O on N's site in SrBe2N2 (space group I4/mcm) was studied in ML-r2SCAN with HSE06 band edges (remark: further charges may be stable), where its (+1/0) thermodynamic transition level above the valence band edge equals 3.08 eV.
Sr2Cu2HfSe5 (space group C2/m) was studied in ML-r2SCAN+rVV10, where its B0 equals 55 GPa.
Within ML-r2SCAN+rVV10, Fm-3m PbTe(100) on Fm-3m BaO(100) (remark: this method failed a lab check) is found to have a W_sep of 0.52 J/m^2.
Within ML-r2SCAN with HSE06 band edges, NbPd3 on H-terminated diamond(111) (remark: this method failed a lab check) is found to have an electron barrier height of 4.62 eV.
Within ML-r2SCAN and HSE06, F₃ORu (space group P2₁2₁2₁) is found to have a static dielectric constant of 10.5.
H₁₃Sr₂Th₄ (space group I4mm) was studied in ML-r²SCAN, where its shear modulus G equals 39.1 GPa.
R-3c TeO3(01-12) on R-3c GaBO3(10-14) was studied in ML-r2SCAN+rVV10 with HSE06 band edges, where its valence band step from GaBO₃ to TeO₃ equals -0.64 eV.
Within ML-r2SCAN+U and HSE06, CuF₅Mn₃ (space group C2/m) is found to have a static dielectric constant of 8.6.
a trigonal CaZn₂As₂(101̄1)/hexagonal AgCoO₂(0001) junction was studied in ML-r2SCAN+rVV10 with HSE06 band edges, where its valence band step from AgCoO₂ to CaZn₂As₂ equals 1.13 eV.
Ca₆Lu₇O₁₆ (space group I4̄3d) was studied in ML-r²SCAN, where its average linear thermal expansivity at T = 300 K equals 10.3 ×10⁻⁶ K⁻¹.
Within ML-PBEsol, the (110) surface of Ti2RuAg (space group Ama2) is found to have a surface energy per unit area of 1.89 J/m^2.
Within ML-r2SCAN with HSE06 band edges, the GaAs(110)–Ti₃Sb interface (remark: this method failed a lab check) is found to have an electron barrier height of 0.51 eV.
Within ML-r2SCAN+rVV10, zinc orthotitanate (space group Pnma) (temperature: 300) is found to have an isotopically pure average lattice thermal conductivity at 300 K (r2SCAN, BTE) of 8.5 W/(m·K).
Within ML-r²SCAN, the (0001) surface of Hf7N8 (space group P-3m1) is found to have a surface energy per unit area of 0.38 J/m^2.
Within ML-HSE06, a silicon-on-gallium substitution in GaInO₃ (space group P6₃/mmc) (remark: further charges may be stable) is found to have a (+1/0) thermodynamic transition level above the valence band edge of 3.28 eV.
MoO₅Zn₂ (space group Pnnm) was studied in ML-r2SCAN0, where its high-frequency dielectric constant equals 3.36.
I-doped Cu at 450 K was studied in ML-r²SCAN, where its grain boundary segregation free energy equals -1.31 eV.
The (130) surface of CeMg6Ti9N4 (space group P4/n) was studied in ML-r²SCAN, where its surface energy per unit area equals 1.41 J/m^2.
In₀.₈₁₂₅Ga₀.₁₈₇₅As₀.₈₇₅Sb₀.₁₂₅/In₀.₅Al₀.₅As₀.₃₇₅P₀.₆₂₅, pseudomorphic on GaP(110) was studied in ML-HSE06 with spin–orbit coupling (remark: this method failed a lab check), where its conduction band step from In₀.₈₁₂₅Ga₀.₁₈₇₅As₀.₈₇₅Sb₀.₁₂₅ to In₀.₅Al₀.₅As₀.₃₇₅P₀.₆₂₅ equals 0.53 eV.
a tetragonal Ba₂ZrO₄(001)/orthorhombic ScAlN₂(010) [wurtzite (10-10)] junction was studied in ML-r2SCAN+rVV10 with HSE06 band edges, where its valence band step from ScAlN₂ to Ba₂ZrO₄ equals -1.76 eV.
Within ML-r2SCAN+rVV10, In₂O₆TiZn (space group R3) is found to have a mh* of 2.98 mₑ.
CaNb₆O₁₆ (space group Amm2) was studied in ML-r2SCAN+U+rVV10, where its shear modulus G equals 73 GPa.
Al₂InY₂ (space group Cmmm) was studied in ML-r2SCAN+rVV10, where its B0 equals 71 GPa.
Within ML-r2SCAN+rVV10, F₂₀NbV₃ (space group P6₃) is found to have a conduction-band effective mass of 33 mₑ.
Within ML-r2SCAN+rVV10 with HSE06 band edges, a cubic ScNi₂(110) contact to cubic ZnS(100) (remark: this method failed a lab check) is found to have an electron barrier height of 1.48 eV.
a film of Co₃Mo on a-ZrO₂, with 7 interfacial O atoms per nm² was studied in ML-r²SCAN (remark: a learned potential made the glass; this method failed a lab check), where its eWF equals 4.93 eV.
PtSn₃Zr₅ (space group P6₃/mcm) was studied in ML-PBEsol, where its B0 equals 127 GPa.
Hg₄Mg₆S₉Te (space group P2₁) was studied in ML-r²SCAN, where its r2SCAN-calculated ε_inf equals 5.33.
Within ML-r2SCAN+rVV10, Br₆KPuTl (space group P3̄1c) is found to have a formation energy per atom of -1.55 eV per atom.
P6/mmm SrPd5(0001) on F-43m GaSb(110) was studied in ML-r2SCAN+rVV10 with HSE06 band edges (remark: this method failed a lab check), where its electron barrier height equals 0.49 eV.
Within ML-r2SCAN+rVV10 with HSE06 band edges, monolayer ZrS3 on Cd(10-10) (remark: this method failed a lab check) is found to have an electron barrier height of 0.05 eV.
terbium nitride (space group P6₃mc) was studied in ML-r2SCAN, quasi-harmonic to first order, where its mean linear thermal expansion coefficient at 300 K from r2SCAN equals 4.1 ×10⁻⁶ K⁻¹.